At the ML-DFT-r2SCAN level, CsRbGa2H8 (P3121) shows a formation energy per atom of -0.2 eV/atom.

At the ML-DFT-HSE06 level, amorphous Te54Ge30Se16 (remark: a learned potential made the glass) shows an estimated bandgap energy with band tails omitted of 1.4 eV.

At the ML-r2SCAN+rVV10 level, Fd-3m LiGa(110) on Pmn21 Ag3AsS4(010) (remark: this method failed a lab check) shows a work of separation W_sep of 1.4 J/m².

At the ML-DFT-r2SCAN level, crystalline WAlC2 on amorphous HfSiO4 (remark: a learned potential made the glass; this method failed a lab check) shows an eWF of 4.5 eV.

According to ML-DFT-r2SCAN, cadmium gallium bromide (CdGa35Br36) (P3m1) has a modulus of elasticity in shear of 6 GPa.

According to ML-DFT-r2SCAN, SrAl4As2O12 (I4/m) (remark: without LO-TO splitting) has a maximum zone-center phonon frequency (no LO-TO splitting) of 844 cm-1.

At the ML-HSE06 + spin-orbit coupling level, Al0.5625Ga0.4375As0.4375Sb0.5625/ZnSe, pseudomorphic on InP(001) (remark: this method failed a lab check) shows a ΔE_v (Al0.5625Ga0.4375As0.4375Sb0.5625 relative to ZnSe) of 1.0 eV.

At the ML-DFT-r2SCAN level, ReTi on HfO2 (remark: a learned potential made the glass; this method failed a lab check) shows an eWF of 3.7 eV.